ML estimates for possibly hypothetical materials

crystal; symmetry; functional; result
intermetallic CaAg3; C2/m; ML-r2SCAN; imaginary part of the relative permittivity at 633 nm 8.6
Be2Br3CsI3Li; P1; ML-r²SCAN+rVV10 shifted to the HSE06 gap; estimated excess of the optical onset over the energy gap 0.191 eV